Predictions of a model fitted to DFT for real and hypothetical materials.

compound; space group; method; remark; highest Γ-point phonon frequency [1/cm]
Ba3CaPtO6; R-3c; ML-r2SCAN; without LO-TO splitting; 562
monoclinic Y3MgP23; C2/c; ML-r²SCAN+rVV10; without LO-TO splitting; 498
tetragonal Sr2MnSbO6; I4/m; ML-r2SCAN; without LO-TO splitting; 729
tetragonal W5Ge3; I4/mcm; ML-r2SCAN; without LO-TO splitting; 309
In2Si3Ge3N10; P212121; ML-r2SCAN; without LO-TO splitting; 1054
hexagonal PbBi; P-6m2; ML-r2SCAN; without LO-TO splitting; 105
cubic YCu4Co3O12; Im-3; ML-r²SCAN+U; without LO-TO splitting; 645
Cs3NaW2O8; C2/c; ML-r2SCAN; without LO-TO splitting; 938